Task: estimate the ML-DD-RSH-CAM result for Ge on the P site (GeP) in triclinic AgP₁₅ (P-1, no. 2) (remark: further charges may be stable).
Answer: transition level ε(0/-) measured from the VBM 0.65 eV

Q: What does ML-r²SCAN with HSE06 band edges give for PtSn/AlSb (001) (remark: this method failed a lab check)?
A: The n-type barrier height is 0.95 eV.

Task: estimate the ML-r²SCAN+rVV10 result for the CaF₂ (110)–Cr (110) interface (remark: this method failed a lab check).
Answer: interface separation energy 0.72 J/m2

Task: estimate the ML-HSE06 + spin-orbit coupling result for Si0.75Ge0.125Sn0.125/Si0.46875Ge0.40625Sn0.125 on GaAs(001) (remark: this method failed a lab check).
Answer: Ev(Si₀.₇₅Ge₀.₁₂₅Sn₀.₁₂₅) - Ev(Si₀.₄₆₈₇₅Ge₀.₄₀₆₂₅Sn₀.₁₂₅) -0.21 eV

Q: What does ML-r²SCAN+rVV10 give for Fm-3m SrSe (100) on an Im-3m Li (100) substrate (remark: this method failed a lab check)?
A: The work of separation per unit area is 0.67 J/m2.

Task: estimate the ML-r²SCAN+U result for trigonal CoMgSbO₆ (P-31c, no. 163).
Answer: effective mass of a hole (m*h) 3.7 m0

Task: estimate the ML-r²SCAN+rVV10 result for Pm-3m Sr3SnO(110) on P-4m2 InGaSb2(112) [zincblende (110)] (remark: this method failed a lab check).
Answer: work of separation per unit area 0.99 J/m2

Q: What does ML-r²SCAN+rVV10 give for a neutral Se monovacancy (VSe) in rhombohedral Mg₃LaAsTe₂Se (R3m, no. 160) (at the Se-rich extreme)?
A: The defect formation energy is 4.89 eV.